Compound & Space group & Functional & avg. m_h* at the HSE06 level [mₑ] \\
\hline
cubic ordered MgTe0.75S0.25 & P-43m & ML-HSE06 with spin-orbit coupling where it matters, averaged at 300 K, over all directions & 1.01 \\